# Approximate values from a learned model for real and hypothetical materials (not calculations)

ML-r²SCAN run on As3ScY2 [I4/mmm, tetragonal] finished: ωp = 1.81 eV
ML-r²SCAN run on CoLa2Ru3 [Fmm2, orthorhombic] finished: ωp = 2.70 eV
ML-r²SCAN run on Ag2SnTm [Fm-3m, cubic] finished: ωp = 5.49 eV
ML-r²SCAN run on LaNi8Rh4Y7 [P-1, triclinic] finished: ωp = 2.28 eV
ML-r²SCAN run on Al3Pt2V [C2/m, monoclinic] finished: ωp = 3.02 eV
ML-r²SCAN run on GeZr5 [Cmmm, orthorhombic] finished: ωp = 3.12 eV
ML-r²SCAN run on Fe9In3Ir4Rh8 [R3m, rhombohedral] finished: ωp = 3.51 eV
ML-r²SCAN run on Ca3Al8B6Ir14 [P4/nmm] finished: ωp = 2.89 eV